Surrogate-model predictions (not calculations):

[ML-HSE06+D3] Li2SnGeS4 (Cm): formation energy per atom = -0.9 eV/atom
[ML-r²SCAN] Hf2N5TiY (#8): formation energy per atom = -1.8 eV/atom
[ML-r2SCANh] Ca16Zr3Si12WO48 (P2/m): formation energy per atom = -3.3 eV/atom
[ML-r²SCAN] Mg4B2S6O25 (P-3): formation energy per atom = -2.0 eV/atom
[ML-r²SCAN] As6BeHf3Hg2 (#122): formation energy per atom = -0.5 eV/atom
[ML-r²SCAN] ScSi2Zr5 (#38): formation energy per atom = -0.5 eV/atom
[ML-rev-vdW-DF2] AlHfF7 (Pnma): formation energy per atom = -3.7 eV/atom
[ML-r²SCAN] Ti2Te2S (P21/m): formation energy per atom = -1.1 eV/atom